These calculated values have been blurred a little, so none is exact

According to approximate hybrid DFT (HSE06), a missing Si atom complexed with N replacing C (VSi–NC) in 4H-silicon carbide (space group P63mc, no. 186) (remark: N_C–v_Si can rearrange into a lower defect; v_Si can rearrange into a lower defect) has a binding energy (energy cost of separating the pair) for N_{C}^+ + V_{Si}^3- ⇌ (N_{C}-V_{Si})^2- of 3.43 eV.